Estimates for ideal, clean interfaces

Crystal	Functional	Remark	Work of separation [J/m²]
indium(101)–carbon(001) (diamond structure) interface	ML-predicted r²SCAN+rVV10	this method failed its lab check	1.62
niobium tetratelluride (100) (P4/mcc)/CaTi2O4(001) (Cmcm) interface	ML-predicted r²SCAN+rVV10	-	1.38
I4/mmm La2O2Te(101) on Amm2 La4O4Se3(100)	ML-predicted r²SCAN+rVV10	-	0.93
lead telluride (111) (Fm-3m)/tin dioxide (100) (P4_2/mnm) interface	ML-predicted r²SCAN+rVV10	-	0.51
trinickel phosphide (100) (I-4)/Zr5Al3C(10-11) (P6_3/mcm) interface	ML-predicted r²SCAN+rVV10	-	4.38
P63/mmc C(0001) on Pm-3m Sr3SnO(100)	ML-predicted r²SCAN+rVV10	-	0.94
rhodium(111) (Fm-3m)/NdPt2(100) (Fd-3m) interface	ML-predicted r²SCAN+rVV10	-	3.74
magnesium(0001) (P6_3/mmc)/platinum ditelluride (0001) (P-3m1) interface	ML-predicted r²SCAN+rVV10	-	0.79
YRh2(110) (Fd-3m)/yttrium orthoaluminate (001) (Pnma) interface	ML-predicted r²SCAN+rVV10	this method failed a lab check: work of separation	1.85
P63/mmc BaAgSb(11-20) on Fddd RuGa2(001)	ML-predicted r²SCAN+rVV10	-	1.68
Co2MnSi(110) (Fm-3m)/osmium(10-10) (P6_3/mmc) interface	ML-predicted r²SCAN+rVV10	-	4.85
Imm2 Cu2GeTe3(010) on I-42d ZnGeAs2(101)	ML-predicted r²SCAN+rVV10	this method failed a lab check: work of separation	0.69
gold(001)–lanthanum gallate (100) (orthorhombic perovskite type) interface	ML-predicted r²SCAN+rVV10	this method failed a lab check: a work of adhesion's change between two substrates	0.99
tin(100) (I4_1/amd)/barium hexafluoronickelate(IV) (11-20) (R-3m) interface	ML-predicted r²SCAN+rVV10	this method failed a lab check: work of separation	1.32
Fm-3m Cu(111) on Pm-3m TbZn(100)	ML-predicted r²SCAN+rVV10	-	3.02
LaPd3(110) (Pm-3m)/aluminum(111) (Fm-3m) interface	ML-predicted r²SCAN+rVV10	-	3.39
Co2Al9(011) (P2_1/c)/gold(100) (Fm-3m) interface	ML-predicted r²SCAN+rVV10	-	3.12
sodium(110)–zirconium carbide (110) (rock salt type) interface	ML-predicted r²SCAN+rVV10	this method has passed no lab check, and failed one on pairs that react	1.42
PtSn(10-10) (P6_3/mmc)/indium(101) (I4/mmm) interface	ML-predicted r²SCAN+rVV10	-	1.45
magnesium silicide (111) (Fm-3m)/barium tritelluride (100) (P-42_1m) interface	ML-predicted r²SCAN+rVV10	-	1.12
KGa3(112) (I-4m2)/zinc indium telluride (100) (I-4) interface	ML-predicted r²SCAN+rVV10	-	0.91
rubidium oxide (110) (Fm-3m)/silica(01-11) (P3_221) interface	ML-predicted r²SCAN+rVV10	-	1.79
I4/mcm TiSb2(110) on P63/mmc Os(10-10)	ML-predicted r²SCAN+rVV10	-	3.82
Pm-3n Nb3Ge(100) on Fm-3m KBr(100)	ML-predicted r²SCAN+rVV10	this method failed a lab check: work of separation	0.57